A fitted model's guesses for possibly hypothetical materials (not calculations):

Calculations on a (100) slab of Cu3Ge in Pmmn with an ML model of the study of adsorption in HSE06+D4 (starting from r²SCAN's structures) yield an oxygen adsorption energy E_ads at the HSE06-D4 level of 0.95 eV.

Calculations on the (210) surface of NbNiAs in Pnma with an ML model of the study of adsorption in HSE06 (starting from r²SCAN's structures) yield an OH adsorption energy (HSE06) of -0.96 eV.